A fitted model's guesses for possibly hypothetical materials:

Task: estimate the ML-DFT-r2SCAN result for beryllium sulfide (BeS) (#186).
Answer: directionally averaged lattice thermal conductivity κ_l at 300 K for a monoisotopic composition (Peierls–Boltzmann equation, r2SCAN) 141 W/m·K